Estimates, from a fitted model

Table. ML-estimated incompressibility [GPa].
Rh2Zr = 205
C2Pd = 136
CsReS4 = 13.3
P4Si3 = 69
Rb2LiYF6 = 41.3
FeO4Sc2 = 167
Ti0.69V0.31 = 113
AsHN2 = 45.5
Ca2S = 41.7
IrTa2Tm = 175
Rh3Si7 = 178
Ba3H2Sn = 23.8
Zn2Ba4As2O11 = 87
KOs2As2 = 55
FeP3 (Im-3, no. 204) = 146
dimagnesium carbide (Mg2C) = 98
Nb7Ni6 = 208
CeReAl5 = 107
FeSSb2 = 74
Cs3MnH5 = 11.4
K6Mg2O5 = 43.0
LaO2 = 146
BaGeO5Ti (P21/c, no. 14) = 96
Cd13Eu = 49.3